At the ML-r2SCAN level, Ti2NbCuRu4O4 in Pm shows a bulk modulus of 229 GPa.
At the ML-r²SCAN with HSE06 band edges level, LaZn4 in contact with c-BN(001) (remark: this method failed a lab check) shows an electron barrier of 3.32 eV.
At the ML-r2SCAN level, a single aluminum impurity atom in Zr in P63/mmc shows a heat of solution from its element of -0.83 eV.
At the ML-r²SCAN+rVV10 level, C22H14N2 in P-1 shows a shear modulus of 5.2 GPa.
At the ML-r²SCAN, quasi-harmonic to first order level, V2CrMn3 in P4/mmm shows a mean linear thermal expansion at 300 K by r2SCAN of 12.3 10⁻⁶/K.
At the ML-r²SCAN+rVV10 level, a (1 0 1) slab of Ga2GeTe in I-42d shows a surface energy of 0.81 J/m².
According to ML-r2SCAN, Ag4Ir2W2O13 in P-6 has an estimated band gap of 0.00 eV.
At the ML-r2SCAN level, LaDyCr2B8 in Cmcm shows a shear modulus of 188 GPa.